Surrogate-model predictions

estimated HSE06 predicts that C on O's site next to a vacancy of O in MgO in Fm-3m has an energy gain upon C_O(-2) + v_O(0) → C_O–v_O(-2) of 0.31 eV. estimated HSE06 gives Lu on W's site next to Na on W's site in 2H-WS2 a binding energy, neutral complex from neutral partners of 0.72 eV. ML-estimated HSE06 predicts that P in place of one Si atom beside a Nb_Si substitution in β-Si3N4 has a binding energy for all-neutral constituents of 1.84 eV. ML-estimated HSE06 predicts that a complex of substitutional Ga on the As site and C at an interstitial site at nearest-neighbour separation in zinc-blende BAs has a binding energy (positive if they attract) (between neutral defects) of 1.9 eV. ML-estimated HSE06 gives interstitial Mn next to interstitial O in bixbyite Y2O3 a defect-pair binding energy for Mn_i(-1) + O_i(-2) → Mn_i–O_i(-3) of -0.3 eV. surrogate HSE06 predicts that the nearest-neighbour pair of the Ga monovacancy and the Cu-on-Ga substitution in hexagonal GaN has a neutral complex dissociation energy of 1.42 eV. surrogate HSE06 predicts that a Zn atom occupying a Ga site beside Sc at an In site in crystalline InGaZnO4, with Ga and Zn ordered in rows has a fixed-charge binding energy (q = +1) of 0.11 eV. estimated HSE06 gives a nearest-neighbor pair of a Cu_i interstitial and Sn on the Zn site in B4 ZnO a complex binding energy, Sn_Zn(+1) + Cu_i(+1) + e⁻ → Sn_Zn–Cu_i(+1) of 0.2 eV. surrogate DFT-HSE06 gives a complex of a vanadium interstitial and C at the Sn position in rutile SnO2 in #136 an association energy ((C_{Sn}–vanadium_{i})^• formed from C_{Sn}^× + vanadium_{i}^•, energy released on pairing) of 2.29 eV. ML-estimated HSE06 predicts that a nearest-neighbor pair of a C vacancy and substitutional Ti on the C sublattice in diamond (C) has a binding energy, neutral complex from neutral partners of 7.36 eV. surrogate HSE06 gives one Li atom in an interstitial position directly beside an interstitial Na atom in alpha-quartz SiO2 a binding energy (positive if they attract) (Li_i(-1) + Na_i(+1) → Li_i–Na_i(0)) of 2.18 eV. ML-HSE06 predicts that the V_C defect paired with a single As atom replacing C at nearest-neighbour distance in 4H-SiC has a fixed-charge binding energy (q = -1) of 2.11 eV. estimated HSE06 predicts that the Cu_Zr-Ta_Zr complex in monoclinic ZrO2 has a charge-conserving binding energy for Cu_Zr(-1) + Ta_Zr(+1) → Cu_Zr–Ta_Zr(0) of 0.4 eV. surrogate HSE06 predicts that the nearest-neighbour configuration of a single Cr interstitial and Cl occupying one N site in wurtzite AlN has a binding energy associated with Cl_N(+2) + Cr_i(+2) → Cl_N–Cr_i(+4) of -1.88 eV. ML-HSE06 gives S substituting for O as a nearest neighbour of the La-on-Al substitution in α-Al2O3 a binding energy (positive if they attract) (La_Al(0) + S_O(0) → La_Al–S_O(0)) of 0.35 eV. surrogate HSE06 predicts that a single Al atom replacing Zn paired with K at an interstitial site at nearest-neighbour distance in cubic ZnTe has a binding energy (positive if they attract) (Fermi level at the valence band's top) of -0.28 eV. ML-estimated HSE06 predicts that the first-neighbour pair formed by substitutional I on the Te site and Cl occupying one Te site in zinc-blende CdTe in F-43m has a complex binding energy with E_F at the conduction band's bottom of -0.13 eV. ML-predicted HSE06 predicts that the Al_Ga-C_In complex in CuAu-I ordered InGaAs2 in P-4m2 (an ordered alloy) has a neutral binding energy of 0.1 eV. ML-predicted HSE06 predicts that C at an O site beside substitutional Be on the In sublattice in bixbyite In2O3 has a binding energy in the neutral charge state of 3.78 eV. surrogate HSE06 gives the Mg_Mo substitutional defect next to F at an interstitial site in 2H-MoS2 in P63/mmc a binding energy associated with Mg_Mo(0) + F_i(-1) + h⁺ → Mg_Mo–F_i(0) of 1.04 eV. ML-estimated HSE06 gives the nearest-neighbour pair of a single C interstitial and a single Y atom replacing Ga in zinc-blende GaP a binding energy of the -2 complex of 0.51 eV. estimated HSE06 gives the Zn_Ga-F_i complex in β-Ga2O3 a binding energy (positive if they attract) (between neutral defects) of 0.66 eV. ML-HSE06 gives substitutional P on the Al site with a single P atom replacing O as its nearest neighbour in rhombohedral LaAlO3 a binding energy with the Fermi level at mid-gap of 1.38 eV. ML-predicted HSE06 gives Se on O's site next to interstitial K in rutile (TiO2) a binding energy when E_F lies at mid-gap of 0.03 eV. surrogate HSE06 predicts that the nearest-neighbour configuration of one Cu atom in an interstitial position and an empty O lattice site in orthorhombic Si2N2O has a E_B (neutral) of 2.22 eV. surrogate HSE06 gives a nearest-neighbor pair of an As atom occupying an O site and As substituting for O in bixbyite Sc2O3 a binding energy associated with As_O(-1) + As_O(-1) → As_O–As_O(-2) of 0.25 eV. ML-predicted HSE06 predicts that the Ta_Hf-Na_i pair in m-HfO2 has a binding energy (positive if they attract) (Fermi level at the host's own trapped hole's level) of -0.11 eV. ML-predicted HSE06 predicts that the Sr_Ga-V_As complex in zinc-blende GaAs has an energy released by the reaction Sr_Ga(-1) + v_As(+3) → Sr_Ga–v_As(+2) of 1.98 eV. ML-estimated HSE06 gives a complex of an extra Na atom between lattice sites and Bi on the Si sublattice at nearest-neighbour separation in diamond cubic Si a pair binding energy (Bi_Si(0) + Na_i(+1) → Bi_Si–Na_i(+1)) of -0.02 eV. estimated HSE06 predicts that C on Si's site next to Fe on Ge's site in zinc-blende SiGe in F-43m (an ordered alloy) has a fixed-charge binding energy for C_Si(0) + Fe_Ge(0) → C_Si–Fe_Ge(0) of 0.34 eV. estimated HSE06 gives the first-neighbour pair formed by Sb at a site normally held by Ge and substitutional Zn on the Ge site in quartz-type GeO2 a binding energy of the complex formed via Sb_Ge(+1) + Zn_Ge(-2) → Sb_Ge–Zn_Ge(-1) of 1.64 eV. ML-predicted HSE06 gives a complex of an interstitial Li atom and substitutional Fe on the Be site at nearest-neighbour separation in wurtzite BeO a binding energy (positive if they attract) (Fermi level at mid-gap) of 0.2 eV.